Surrogate-model predictions

Compound, Symmetry, System, Theory, Result
wurtzite GaN, -, yttrium in place of one gallium atom next to a hydrogen atom at an interstitial site, ML-HSE06, pair binding energy (Y_Ga(0) + H_i(+1) → Y_Ga–H_i(+1)) 0.54 eV
monoclinic HfO2, P21/c, Be on Hf's site next to interstitial O, estimated HSE06, neutral-state association energy 1.93 eV
β-Ga2O3, -, As_Ga substitutional defect immediately neighbouring one Zr atom in place of a host Ga atom, ML-HSE06, E_B (neutral) 0.21 eV
α-Al2O3, -, complex of an As atom occupying an O site and a Ga_Al substitution, estimated HSE06, binding energy in the neutral charge state 0.34 eV
3C-SiC, F-43m, 1NN complex of Be substituting for Si with O on the C sublattice, surrogate HSE06, binding energy (positive if they attract) (Be_Si(-1) + O_C(+2) → Be_Si–O_C(+1)) 2.27 eV
diamond cubic Si, Fd-3m, N on Si's site next to interstitial Mn, ML-predicted HSE06, binding energy for N_Si(-1) + Mn_i(+1) → N_Si–Mn_i(0) 2.25 eV